These calculated values have been blurred a little, so none is exact

approximate HSE06 gives the Y_Al–C_Al pair in alpha-Al2O3 [R-3c] an ε(+2/+1) − Ev of 0.91 eV. approximate HSE06 predicts that Mg_Si in 4H-SiC has an ε(−1/−2) − Ev of 1.68 eV. approximate HSE06 gives the V_Hf–Ti_Hf pair in hafnon (HfSiO4) (remark: the host may rearrange around Ti_Hf–v_Hf(+1)) an ε(+1/0) − Ev of 0.93 eV. approximate HSE06 gives the H_i–V_O pair in ordered Hf0.5Zr0.5O2 [Pc] (alloy in an ordered configuration) an ε(−1/−2) − Ev of 5.52 eV. approximate HSE06 gives Ca on Ga's site next to Fe on Ga's site in wurtzite GaN [P63mc] an ε(+1/0) − Ev of -0.06 eV. approximate HSE06 predicts that the Zn_Ga–Ca_Ga pair in β-Ga2O3 has an ε(0/−1) − Ev of 0.77 eV. approximate HSE06 gives Al on Si's site next to a vacancy of O in ZrSiO4 [I41/amd] an ε(−1/−2) − Ev of 6.82 eV. approximate HSE06 predicts that the Fe_i–Zn_Si pair in diamond cubic Si has an ε(0/−1) − Ev of 0.8 eV. approximate HSE06 gives the Mg_C–Al_C pair in diamond (C) an ε(+1/0) − Ev of 0.78 eV. approximate HSE06 predicts that the Hf_Si–C_O pair in α-quartz SiO2 [P3_221] (remark: C_O–Hf_Si(+1) may not be converged; the host may rearrange around C_O–Hf_Si(+1)) has an ε(+1/0) − Ev of 2.61 eV. approximate HSE06 gives the N_O–Cu_Zn pair in wurtzite ZnO [P6_3mc] an ε(+3/+2) − Ev of -0.12 eV. approximate HSE06 predicts that the V_Ga–Zn_Ga pair in InGaZnO4 [P2/m] (alloy in an ordered configuration) (remark: the host may rearrange around Zn_Ga–v_Ga(-1)) has an ε(−1/−3) − Ev of 1.99 eV. approximate HSE06 gives C on O's site next to N on O's site in monoclinic HfO2 [P21/c] (remark: the host may rearrange around C_O–N_O(+5); a level of C_O–N_O may be missing) an ε(+5/+3) − Ev of 1.9 eV. approximate HSE06 gives the V_P–Cd_Ga pair in zinc-blende GaP an ε(0/−1) − Ev of 1.37 eV. approximate HSE06 predicts that the V_Ga–Se_As pair in zinc-blende GaAs [F-43m] has an ε(−1/−2) − Ev of 1.05 eV. approximate HSE06 predicts that Ge on Y's site next to N on O's site in cubic Y2O3 [Ia-3] (remark: Ge_Y–N_O(+5) may not be converged) has an ε(+5/+4) − Ev of 0.61 eV. approximate HSE06 predicts that the O_i–Si_La pair in hexagonal La2O3 [P-3m1] has an ε(+2/+1) − Ev of 0.81 eV. approximate HSE06 gives N on O's site next to Ti on Zr's site in monoclinic ZrO2 [P21/c] (remark: N_O–Ti_Zr(+7) may not be converged; N_O–Ti_Zr(+5) may not be converged) an ε(+7/+5) − Ev of 0.29 eV. approximate HSE06 predicts that the V_Mg–B_Mg pair in B1 MgO has an ε(0/−1) − Ev of 0.6 eV. approximate HSE06 gives C on B's site next to Si on B's site in h-BN [P63/mmc] an ε(+2/+1) − Ev of 2.91 eV. approximate HSE06 gives Ca on Al's site next to Si on Al's site in wurtzite AlN [P63mc] (remark: at or just beyond a band edge in HSE06) an ε(0/−2) − Ev of 5.52 eV. approximate HSE06 gives the Hf_Si–C_Si pair in β-Si3N4 an ε(−1/−2) − Ev of 3.51 eV. approximate HSE06 gives the V_O–Al_Ge pair in rutile GeO2 [P4_2/mnm] an ε(+1/−1) − Ev of 2.73 eV. approximate HSE06 gives the V_P–N_P pair in cubic InP [F-43m] an ε(+1/−1) − Ev of 0.94 eV.